Estimated by a model fitted to DFT

| Formula | Case | Theory | Neutral complex dissociation energy [eV] |
|---|---|---|---|
| polar orthorhombic HfO2 | complex of a Sc_Hf substitution and Te replacing an O atom | ML-predicted HSE06 | 1.73 |